Estimates for ideal, clean interfaces

Nb3Pt(111) covered by W2C(101)
functional: ML-r2SCAN+rVV10
work of separation: 5.5 J/m²

Rh(001) on a MoSi2(001) substrate
functional: ML-r2SCAN+rVV10
remark: this method has passed no lab check, and failed one on pairs that react
work of separation: 5.5 J/m²

P21/m Ta2Se3(10-1) on P6/mmm MgB2(10-11)
functional: ML-r2SCAN+rVV10
work of separation: 1 J/m²

KF(100) covered by AlGaAs2(001) [zincblende (100)]
functional: ML-r2SCAN+rVV10
work of separation: 0.4 J/m²

InN(11-20) covered by ThSe(100)
functional: ML-r2SCAN+rVV10
remark: this method failed a lab check: work of separation
work of separation: 2.6 J/m²

HfRu(110) covered by Hf3Ge2(100)
functional: ML-r2SCAN+rVV10
work of separation: 3.4 J/m²

MoSi2(001) covered by Ta2Ni(211)
functional: ML-r2SCAN+rVV10
work of separation: 4.4 J/m²

Ag(111) covered by Pd2B(110)
functional: ML-r2SCAN+rVV10
work of separation: 2.1 J/m²

Te2O5(001) covered by Nb5Se4(110)
functional: ML-r2SCAN+rVV10
remark: this method failed a lab check: work of separation
work of separation: 1.1 J/m²

Cu3Al(100) covered by Ni3Ge(111)
functional: ML-r2SCAN+rVV10
work of separation: 3.9 J/m²

Im-3m Cs(100) on Fm-3m Al(100)
functional: ML-r2SCAN+rVV10
work of separation: 0.6 J/m²

BaF2(110) covered by AlP(110)
functional: ML-r2SCAN+rVV10
work of separation: 0.9 J/m²

rhombohedral BaTiO3(11-20) covered by BaSiF6(11-20)
functional: ML-r2SCAN+rVV10
work of separation: 0.5 J/m²

Al(111) covered by As(0001)
functional: ML-r2SCAN+rVV10
work of separation: 0.6 J/m²

MoSi2(110) covered by Nb2GaC(0001)
functional: ML-r2SCAN+rVV10
work of separation: 5.1 J/m²

Pt(001) on a NbN(110) substrate
functional: ML-r2SCAN+rVV10
remark: this method has passed no lab check, and failed one on pairs that react
work of separation: 4 J/m²